Estimates, from a fitted model

Columns: ML-estimated average volume per atom [Å³]; ML-estimated modulus of compression [GPa]; ML-estimated formation enthalpy [eV atom⁻¹]
Li2Ca3(SeO3)4 = 14.48 40 -2.0
Yb2BiO2 = 19.52 70 -2.7
NaSi2PO6 (C2/c) = 12.07 64 -2.8
Na2LuGaBi2O7 = 14.57 70 -2.1
H8MoO4N2 = 9.41 19 -0.9
Te3Sb2SO2F12 = 18.18 16 -1.9
CsNdCdSe3 = 32.2 24 -1.6
LiCa4Ge3H4N7 = 12.64 66 -0.69